Estimates for ideal, clean interfaces

[surrogate r2SCAN+rVV10] half-Heusler ZrCoBi(110) covered by CrB-type NiB(010) (remark: this method failed a lab check: work of separation): work per unit area to separate the interface into two free surfaces = 2.5 J m⁻²
[surrogate r2SCAN+rVV10] CoAl(110) in contact with IrO2(101) (remark: this method has passed no lab check, and failed one on pairs that react): reversible work per unit area to separate the interface into two free surfaces = 3.6 J m⁻²
[surrogate r2SCAN+rVV10] tetragonal PbTiO3(210) covered by hexagonal WC(10-10) (remark: this method failed a lab check: work of separation): work per unit area to separate the interface into two free surfaces = 1.5 J m⁻²
[surrogate r2SCAN+rVV10] I4/mcm Hf2Si(001) on I41md NbP(001): work per unit area to separate the interface into two free surfaces = 4.9 J m⁻²
[surrogate r2SCAN+rVV10] I4/mmm MoSi2(001) on Fm-3m Rb2SnCl6(100) (remark: this method failed a lab check: work of separation): work per unit area to separate the interface into two free surfaces = 0.3 J m⁻²
[surrogate r2SCAN+rVV10] hexagonal PtSn(10-11) covered by cubic ZrRu(111): work per unit area to separate the interface into two free surfaces = 3.7 J m⁻²
[surrogate r2SCAN+rVV10] Pm-3m TiRu(111) on P63/mmc Zn(0001): work per unit area to separate the interface into two free surfaces = 3.7 J m⁻²
[surrogate r2SCAN+rVV10] tetragonal YB4(100) covered by hexagonal Nb4AlC3(0001): work per unit area to separate the interface into two free surfaces = 3 J m⁻²
[surrogate r2SCAN+rVV10] chalcopyrite MgGeP2(101) covered by tetragonal TiAlN2(001) [rock salt (100)] (remark: this method failed a lab check: work of separation): work per unit area to separate the interface into two free surfaces = 1.4 J m⁻²
[surrogate r2SCAN+rVV10] hexagonal YGa2(0001) covered by cubic ThN(111): work per unit area to separate the interface into two free surfaces = 2.9 J m⁻²
[surrogate r2SCAN+rVV10] hexagonal CdS(10-10) covered by orthorhombic ZrTe5(010) (remark: this method failed a lab check: work of separation): work per unit area to separate the interface into two free surfaces = 0.3 J m⁻²
[surrogate r2SCAN+rVV10] cubic ScAl3(111) covered by face-centered cubic Au(110): work per unit area to separate the interface into two free surfaces = 2.9 J m⁻²
[surrogate r2SCAN+rVV10] ReO3-type UO3(110) covered by tetragonal V8N(100) (remark: this method failed a lab check: work of separation): work per unit area to separate the interface into two free surfaces = 3.6 J m⁻²
[surrogate r2SCAN+rVV10] P6/mmm MgB2(10-10) on Fd-3m Ge(111) (remark: this method failed a lab check: work of separation): work per unit area to separate the interface into two free surfaces = 2.2 J m⁻²
[surrogate r2SCAN+rVV10] I-42d CuGaSe2(110) on I4/mcm TlInSe2(110): work per unit area to separate the interface into two free surfaces = 0.9 J m⁻²
[surrogate r2SCAN+rVV10] tetragonal HfH2(101) covered by cubic Fe(100): work per unit area to separate the interface into two free surfaces = 3.7 J m⁻²